Approximate values from a learned model.

Calculations on the V-Ni-Ag compound V6NiAg (Pm-3) with ML-r2SCAN meta-GGA yield a transverse sound speed of 3.35 km/s.

With ML-r2SCAN meta-GGA, we obtain for europium tantalum phosphide (EuTa2P2) (P3221) a transverse sound speed of 2.61 km/s.

With ML-r2SCAN meta-GGA, we obtain for MnTi5N6 (C2/m) a transverse sound speed of 5.74 km/s.

Calculations on barium iridium nickel silicide (BaIrNi2Si2) (P-3m1) with ML-r2SCAN meta-GGA yield a transverse sound speed of 2.57 km/s.

Calculations on Hf5AsC6 (C2/m) with ML-r2SCAN meta-GGA yield a transverse sound speed of 3.70 km/s.

Calculations on niobium sulfide (NbS4) (P4/mcc) with ML-r2SCAN+rVV10 yield a transverse sound speed of 3.32 km/s.

Calculations on Sc2Co2Cu6AsS9 (Fmm2) with ML-r2SCAN meta-GGA yield a transverse sound speed of 2.70 km/s.

Calculations on the Ru-Pt-Ga compound Ru4Pt3Ga (P4/mbm) with ML-r2SCAN meta-GGA yield a transverse sound speed of 2.83 km/s.